Values estimated by a neural network for known or invented materials (not simulated directly).

At the ML-r²SCAN level, intermetallic Ti₄Ir₅Cu in P4/mmm, No. 123 shows a modulus of rigidity (G) of 96 GPa.
According to ML-r2SCAN+rVV10, BiScS3 in P21/m has a B_0 of 40 GPa.
At the ML-HSE06 with spin-orbit coupling level, Li₂Pd₃S₄ (lithium palladium sulfide) in Fmmm, No. 69 shows a predicted energy band gap of 1.6 eV.
At the ML-r²SCAN level, BaMg₄Te₅ (barium magnesium telluride) in P3₁21, No. 152 shows an electronic part of the relative permittivity (ε_el) of 5.7.
According to ML-r2SCAN with HSE06 band edges, a magnesium-for-aluminum substitution (Mg_Al) in CaAlO(BO₃) in Ccc2, No. 37 (remark: further charges may be stable) has a charge-state transition level (-/0) referenced to the VBM of 2.2 eV.
At the ML-r²SCAN level, amorphous Mg67Zn26La7 oxide (remark: a learned potential made the glass) shows an ε_s of 12.
According to ML-r2SCAN+U, PNbO₄ in P2₁/c, No. 14 has a modulus of rigidity (G) of 55 GPa.
According to ML-r2SCAN+rVV10, CsKSnCl6 in P312 has a conduction-band effective mass of 1.5 m0.